Q: What does ML-r²SCAN+U+rVV10 give for Ag2MgSnBr6 (R-3)?
A: The mh* along c is 2.23 m0.

Q: What does ML-DFT-r2SCAN give for Mg2SrO3 (Cmc21)?
A: The mh* along c is 2.38 m0.

Q: What does ML-DFT-r2SCAN give for C17H18N2O3 (P-1)?
A: The mh* along c is 4.9 m0.

Q: What does ML-r²SCAN+rVV10 give for KSrIBr2 (Cmcm)?
A: The mh* along c is 1.59 m0.

Q: What does ML-DFT-r2SCAN give for KY2CuSe4 (Cmcm)?
A: The mh* along c is 1.18 m0.

Task: estimate the ML-r²SCAN+rVV10 result for Cr2S2ICl (Pmm2).
Answer: mh* along c 7.7 m0

Task: estimate the ML-DFT-r2SCAN result for CaPuO3 (Imma).
Answer: mh* along c 2.37 m0

Q: What does ML-DFT-r2SCAN give for NH4ZrHgCl7 (Pmna)?
A: The mh* along c is 5.0 m0.